Machine-learning estimates, not calculations

1. diamond cubic Si (Fd-3m), sodium–oxygen complex (Na_i–O_i): ML-predicted HSE06 pairing energy (EF at the VBM, energy released on pairing) 0.35 eV
2. α-quartz GeO2 (P3_121), silver–beryllium complex (Ag_Ge–Be_Ge): surrogate HSE06 pairing energy (Ag_Ge^- + Be_Ge^0 ⇌ (Ag_Ge-Be_Ge)^-, energy released on pairing) 1.87 eV
3. diamond-cubic Ge, bismuth–nickel complex (Bi_Ge–Ni_Ge): ML-predicted HSE06 pairing energy (Bi_Ge^+ + Ni_Ge^0 ⇌ (Bi_Ge-Ni_Ge)^+, energy released on pairing) 0.3 eV
4. 2H-WSe2 (P63/mmc), Al on W's site next to Ta on W's site: ML-HSE06 pairing energy (Al_W^0 + Ta_W^- + h⁺ ⇌ (Al_W-Ta_W)^0, energy released on pairing) 0.3 eV
5. w-AlN, scandium–oxygen complex (Sc_Al–O_i): ML-predicted HSE06 pairing energy (EF at the VBM, energy released on pairing) 0.45 eV
6. monoclinic HfO2 (P21/c), As on Hf's site next to Ti on Hf's site: ML-estimated HSE06 pairing energy (As_Hf^+ + Ti_Hf^0 ⇌ (As_Hf-Ti_Hf)^+, energy released on pairing) 0.26 eV
7. monoclinic ZrO2 (P21/c), Ag on Zr's site next to interstitial Mn: estimated HSE06 pairing energy (Ag_Zr^3- + Mn_i^0 ⇌ (Ag_Zr-Mn_i)^3-, energy released on pairing) 0.62 eV
8. A-type La2O3, rhenium–selenium complex (Re_La–Se_O): surrogate HSE06 pairing energy (neutral defects, energy released on pairing) 1.2 eV
9. α-quartz O2Si, phosphorus–hydrogen complex (P_Si–H_i): surrogate HSE06 pairing energy (neutral defects, energy released on pairing) 4.17 eV
10. 4H-SiC (P63mc), Au on Si's site next to C on Si's site: surrogate HSE06 pairing energy (Au_Si^0 + C_Si^0 ⇌ (Au_Si-C_Si)^0, energy released on pairing) 0.48 eV
11. wurtzite GaN (P63mc), Li on Ga's site next to interstitial Na: ML-predicted HSE06 pairing energy (EF at the VBM, energy released on pairing) 0.58 eV
12. h-BN (P63/mmc), Zn on B's site next to interstitial Li: ML-HSE06 pairing energy (EF at midgap, energy released on pairing) 1.86 eV
13. 2H-WS2 (P63/mmc), vacancy of S next to interstitial O: estimated HSE06 pairing energy (V_S^0 + O_i^0 ⇌ (V_S-O_i)^0, energy released on pairing) 1.51 eV
14. CuAu-I ordered InGaAs2 (P-4m2), interstitial C next to interstitial H, an ordered alloy: estimated HSE06 pairing energy (neutral defects, energy released on pairing) 1.04 eV
15. ordered Hf0.5Zr0.5O2 (Pc), magnesium–vacancy complex (Mg_Hf–V_Hf), alloy with ordered site occupancy: surrogate HSE06 pairing energy (Mg_Hf^2- + V_Hf^- ⇌ (Mg_Hf-V_Hf)^3-, energy released on pairing) 0.28 eV
16. zincblende AsGa (F-43m), selenium–nitrogen complex (Se_As–N_i): ML-predicted HSE06 pairing energy (neutral defects, energy released on pairing) 1.33 eV
17. bixbyite In2O3 (Ia-3), chlorine–gallium complex (Cl_O–Ga_O): ML-HSE06 pairing energy (Cl_O^+ + Ga_O^0 ⇌ (Cl_O-Ga_O)^+, energy released on pairing) 0.41 eV
18. α-Al2O3, lanthanum–nickel complex (La_Al–Ni_Al): ML-predicted HSE06 pairing energy (La_Al^0 + Ni_Al^3- ⇌ (La_Al-Ni_Al)^3-, energy released on pairing) 0.62 eV
19. monoclinic Ga2O3, boron–magnesium complex (B_Ga–Mg_Ga): surrogate HSE06 pairing energy (B_Ga^+ + Mg_Ga^0 ⇌ (B_Ga-Mg_Ga)^+, energy released on pairing) 0.58 eV
20. zincblende AsB, calcium–vacancy complex (Ca_B–V_B): ML-HSE06 pairing energy (Ca_B^+ + V_B^0 ⇌ (Ca_B-V_B)^+, energy released on pairing) 1.84 eV
21. GaInO4Zn (P2/m), rhenium–zinc complex (Re_Ga–Zn_Ga), alloy with ordered site occupancy: ML-HSE06 pairing energy (neutral defects, energy released on pairing) 2.79 eV
22. zincblende Si0.5Ge0.5 (F-43m), boron–zirconium complex (B_Si–Zr_Si), alloy with ordered site occupancy: estimated HSE06 pairing energy (EF at the CBM, energy released on pairing) 0.12 eV
23. tetragonal SrTiO3 (I4/mcm), In on Ti's site next to Sc on Ti's site: ML-predicted HSE06 pairing energy (In_Ti^- + Sc_Ti^- ⇌ (In_Ti-Sc_Ti)^2-, energy released on pairing) -0.23 eV
24. Cu2O (Pn-3m), Al on Cu's site next to interstitial N: ML-estimated HSE06 pairing energy (neutral defects, energy released on pairing) 1.65 eV